Neural-network predictions for real and hypothetical materials (not simulated directly):

[ML-r²SCAN] ScNiRuIn (No. 216): formation energy = -0.4 eV/atom